A machine-learned model estimated all of the following values to approximate the stated functional; they are not calculations or measurements. Some random noise has been added.

Method: surrogate r2SCAN; property: relaxed separation work (lower of the values for leaving the impurity on the film or on the substrate); structure: In(101) in contact with MgF2(110) (rutile structure) across an interface containing 2.0 S atoms per square nanometre (remark: not checked against measurements); value: 0.2 J/m².
In the case of the 1NN complex of the S adatom with an extra Cu atom on the monolayer in monolayer MoTe2, the pair binding energy (energy of the isolated neutral defects minus that of the neutral pair) from surrogate HSE06 is 1.5 eV.
With surrogate HSE06, the defect-pair binding energy (all species neutral, positive for attraction) for a pair of adjacent defects in Ge comprising a single Ta interstitial and substitutional S is 1.7 eV.
The work of separation (relaxed separated slabs minus the joined interface, per unit area, with the impurity on its preferred side) obtained with surrogate r2SCAN+rVV10 for an overlayer of Os(0001) on Nb2O5(111) (B-type pentoxide structure) with F at a coverage of 0.38 ML at the buried interface (remark: this method failed a lab check: a work of adhesion's change between two substrates) is 1.5 J/m2.
Going by surrogate r2SCAN, the segregation energy (minimum dopant energy over interface sites minus its energy within the semiconductor) for a single C atom replacing Si sitting between the ErSi (CrB type) film and the Si(110) surface (remark: an idealized interface) should be about -0.89 eV.
If you need the relaxed adhesion energy (work per area to split the interface, minimized over which surface keeps the impurity) for TiSi2(001) (C54 structure) covered first with 1.2e15 atoms/cm² of C and then with Na(110) (remark: not checked against measurements), surrogate r2SCAN gives 0.79 J/m2.
The surrogate r2SCAN+rVV10 result for the relaxed work of separation (cost per unit area of detaching the film, with the impurity on the more favourable face) of HfO2(-111) (baddeleyite structure) coated with TiAl(101), with Mg impurities at 2.3e14 cm⁻² at the boundary (remark: this method failed a lab check: a work of adhesion's change between two substrates) is 0.92 J/m2.
For the Zn2SbV cluster in Si (Fd-3m), surrogate HSE06 gives the total neutral-cluster binding energy as 5.37 eV.
